A fitted model's guesses for possibly hypothetical materials (not first-principles results).

Crystal; Symmetry; Theory; Work function φ [eV]
Rh2Hg2B(110); Cmcm; ML-DFT (r2SCAN); 4.43
CoPtSe4(110); P2/m; ML-r2SCAN+rVV10; 5.55
Rh4GeSb3(010); Pm; ML-DFT (r2SCAN); 4.73
Mg4Ta3Ga2Co13(10-14); R-3; ML-DFT (r2SCAN); 3.98
La2GaSi3(100); Imm2; ML-DFT (r2SCAN); 3.63
CrCu7Ni16Ir8(100); P4/mmm; ML-DFT (r2SCAN); 4.73
Ta5In3(310); I4/mcm; ML-DFT (r2SCAN); 4.18
Ti2WZn(113); P4/mmm; ML-DFT (r2SCAN); 4.05